The following values are all machine-learning estimates of the named functional's results, rather than calculations or measurements. Some random noise has been added.

When an extra palladium atom between lattice sites trapped by the Te2V complex in germanium (Ge) is treated with ML-HSE06, the sequential binding energy (energy with which the preformed neutral cluster holds one further neutral interstitial) is 1.9 eV.
As for the vacancy-centred Ga4V cluster in diamond cubic silicon (Fd-3m, #227) with the Hf_i defect attached, the interstitial binding energy (relative to the existing neutral cluster and a distant neutral interstitial, positive if bound) with ML-HSE06 comes out at 2.1 eV.
In ML-HSE06, the binding energy Eb for neutral pair from neutral constituents (> 0 is attractive) associated with a bromine–barium defect pair (Br_Ge–Ba_Ge) in Ge is 3.04 eV.
Method: ML-HSE06; property: trapping energy (energy released when the neutral cluster binds one more neutral interstitial); structure: interstitial ruthenium trapped by a vacancy with three Se on neighbouring lattice sites in diamond cubic Si (#227); value: about 1.4 eV.
